Machine-learned estimates follow: all values approximate what the named method would give, and none is a calculation or measurement. Some random noise has been added.

Here the pair binding strength (energy by which the neutral pair lies below its separate neutral constituents) for a complex of a single Ni interstitial and one Be atom in place of a host Si atom at nearest-neighbour separation in SiGe is given by surrogate HSE06 as about 1.9 eV.
When interstitial S held at a vacancy whose nearest neighbours include one Sn in Ge (Fd-3m) is treated with surrogate HSE06, the interstitial binding energy (relative to the existing neutral cluster and a distant neutral interstitial, positive if bound) is 2.8 eV.
Modelling Cu on a host lattice site and substitutional Ge on the Si site side by side in silicon (remark: all defects neutral) with surrogate HSE06, one finds that the binding energy is 0.1 eV.
Note on an extra W atom between lattice sites in the first coordination shell of a single vanadium atom replacing Si in SiGe, ordered as zinc blende (the real alloy is random): pair stabilization energy (energy saved by combining two neutral defects into a neutral complex) with surrogate HSE06 is 1.6 eV.
